{"compound": "WRh₃/cadmium telluride (001) stack", "method": "ML-r²SCAN with HSE06 band edges", "remark": "this method failed a lab check", "electron injection barrier [eV]": 0.62}
{"compound": "AcNbO4", "space_group": "I41/a", "method": "ML-r²SCAN", "G [GPa]": 36.9}
{"compound": "Nb₆Hf₆Ce₃N₂₂", "space_group": "Fd-3m", "method": "ML-r²SCAN", "effective hole mass [m₀]": 0.91}
{"compound": "β-Al0.75In0.5Ga0.75O3/β-Al0.25Ga1.75O3 on β-Al2O3(001)", "method": "an ML model of a dielectric-dependent hybrid + spin-orbit coupling", "remark": "this method failed a lab check", "hole barrier from β-Al₀.₇₅In₀.₅Ga₀.₇₅O₃ into β-Al₀.₂₅Ga₁.₇₅O₃ [eV]": 0.22}
{"compound": "Sc₅LaN₆", "space_group": "C2/m", "method": "ML-r²SCAN", "ε_elec from r2SCAN": 10.6}
{"compound": "amorphous Zn₁₆Mg₁₃.₈Hf₇.₆Ga₇.₁O₅₅.₆", "method": "ML-r²SCAN+rVV10", "remark": "a learned potential made the glass", "formation energy per atom (E_form) [eV per atom]": -2.49}
{"compound": "trigonal praseodymium oxyselenide (01-11) with a monoclinic niobium ditelluride (10-1) overlayer", "method": "ML-r²SCAN+rVV10", "remark": "this method failed a lab check", "ideal work of separation [J m⁻²]": 0.38}
{"compound": "Ga₃LiRb₃Sb₃H₄", "space_group": "P-1", "method": "ML-r²SCAN+rVV10", "G [GPa]": 12.8}
{"compound": "(CH3F)2(Cl2)", "space_group": "P21/c", "method": "ML-r²SCAN", "electronic contribution to the dielectric constant": 2.35}
{"compound": "BRhF6", "space_group": "R-3", "method": "ML-HSE06", "electronic contribution to the dielectric constant": 2.66}
{"compound": "Ba₃Ge₂O₇", "space_group": "Fmm2", "system": "(131) surface plane", "method": "ML-r²SCAN", "valence band maximum below the vacuum level [eV]": 4.67}
{"compound": "NaPaMoO6", "space_group": "P-31c", "method": "ML-r²SCAN", "conduction-band effective mass [m₀]": 3.4}